Estimated by a model fitted to DFT

According to estimated r²SCAN+rVV10, hexagonal C (0001)/cubic ZrRh3 (100) has a work of separation of 1.1 J/m².
According to estimated r²SCAN+rVV10, P4/mmm BaNb4O6(100) on Pm-3m ThTe(110) has a work of separation of 2.2 J/m².
At the estimated r²SCAN+rVV10 level, I-42d CaGeN2(001) on Fdd2 Ag2O3(010) shows a work of separation of 3.6 J/m².
At the estimated r²SCAN+rVV10 level, I4/mmm La2BiO2(103) on P63/mmc Ti3SiC2(0001) shows a work of separation of 2.6 J/m².
At the estimated r²SCAN+rVV10 level, cubic Co2MnSi (111)/cubic C (111) (remark: this method failed a lab check: work of separation) shows a work of separation of 4.9 J/m².
At the estimated r²SCAN+rVV10 level, Ca (001)/Si-ended CoSi (111) (remark: this method has passed no lab check, and failed one on pairs that react) shows a work of separation of 2.7 J/m².
At the estimated r²SCAN+rVV10 level, I-42d CuInS2(101) on Fm-3m RbH(110) shows a work of separation of 1.1 J/m².
According to estimated r²SCAN+rVV10, Fm-3m NbN(100) on P63/mmc Ti2AlN(0001) has a work of separation of 4.1 J/m².
According to estimated r²SCAN+rVV10, orthorhombic Co2Si (001)/cubic ScAs (100) has a work of separation of 1.9 J/m².
At the estimated r²SCAN+rVV10 level, P4132 Ta3Al2C(100) on P213 PdGa(100) shows a work of separation of 3.5 J/m².
At the estimated r²SCAN+rVV10 level, F-43m BeS(110) on Cmcm CaSO4(001) shows a work of separation of 0.3 J/m².
At the estimated r²SCAN+rVV10 level, Ga(010) on Si-ended Mo3Si(110) (A15 structure) (remark: this method has passed no lab check, and failed one on pairs that react) shows a work of separation of 2 J/m².